Surrogate-model predictions

We ran surrogate r²SCAN on diffusion of the As_C-Vac_C complex in 3C-CSi (q = -1) and found that its migration barrier is 4.48 eV.